tetragonal BaCa2YPd (P4/mmm)
functional: ML-r2SCAN meta-GGA
lowest free-carrier plasma energy: 2.16 eV

tetragonal NiS2Zn5 (I4/mmm)
functional: ML-r2SCAN meta-GGA
lowest free-carrier plasma energy: 2.00 eV

CaMg3Pd4 (P4/mmm)
functional: ML-r2SCAN meta-GGA
lowest free-carrier plasma energy: 5.61 eV

LiZn19Pd4Ru3Rh (P2/c)
functional: ML-r2SCAN meta-GGA
lowest free-carrier plasma energy: 2.74 eV

tetragonal YAl3Ga2Pt (P4/m)
functional: ML-r2SCAN meta-GGA
lowest free-carrier plasma energy: 3.86 eV

tetragonal Zr9Al3Zn2Au4 (P4/mmm)
functional: ML-r2SCAN meta-GGA
lowest free-carrier plasma energy: 1.75 eV

monoclinic Ca4TiIn (C2/m)
functional: ML-r2SCAN meta-GGA
lowest free-carrier plasma energy: 1.24 eV

monoclinic Y6Cu2Pd (C2)
functional: ML-r2SCAN meta-GGA
lowest free-carrier plasma energy: 1.41 eV

tetragonal Y6Ta3Ge2AsS18 (P4mm)
functional: ML-r2SCAN meta-GGA
lowest free-carrier plasma energy: 0.42 eV

rhombohedral Fe6In (R-3)
functional: ML-r2SCAN meta-GGA
lowest free-carrier plasma energy: 5.24 eV

monoclinic In5Sn2 (C2/c)
functional: ML-r2SCAN meta-GGA
lowest free-carrier plasma energy: 6.04 eV

monoclinic La4Mn2Si3P3Ir8 (Cm)
functional: ML-r2SCAN meta-GGA
lowest free-carrier plasma energy: 1.25 eV

monoclinic Zr2CuGa2 (C2/m)
functional: ML-r2SCAN meta-GGA
lowest free-carrier plasma energy: 2.73 eV

MnPt3Ge (P-1)
functional: ML-r2SCAN meta-GGA
lowest free-carrier plasma energy: 2.93 eV

orthorhombic Y24Zr4Sc5As6 (Cmmm)
functional: ML-r2SCAN meta-GGA
lowest free-carrier plasma energy: 0.93 eV

tetragonal Sr2PtAu3Ga4 (P42/mnm)
functional: ML-r2SCAN meta-GGA
lowest free-carrier plasma energy: 3.15 eV

tetragonal Ti2Mn2Zn5Ga3Co6 (P4/mmm)
functional: ML-r2SCAN meta-GGA
lowest free-carrier plasma energy: 1.42 eV

ScPt6As4 (P-6m2)
functional: ML-r2SCAN meta-GGA
lowest free-carrier plasma energy: 2.74 eV

orthorhombic V2WN2 (Immm)
functional: ML-r2SCAN meta-GGA
lowest free-carrier plasma energy: 3.68 eV

ZnGeSb2 (P21/m)
functional: ML-r2SCAN+rVV10
lowest free-carrier plasma energy: 0.81 eV

tetragonal NiPd5Te (P4/mmm)
functional: ML-r2SCAN meta-GGA
lowest free-carrier plasma energy: 2.71 eV

Sc2GaAu2 (Cmmm)
functional: ML-r2SCAN meta-GGA
lowest free-carrier plasma energy: 3.40 eV

Mn3Co2RuAs3 (Amm2)
functional: ML-r2SCAN meta-GGA
lowest free-carrier plasma energy: 2.06 eV

La6MgIn2 (Immm)
functional: ML-r2SCAN meta-GGA
lowest free-carrier plasma energy: 1.44 eV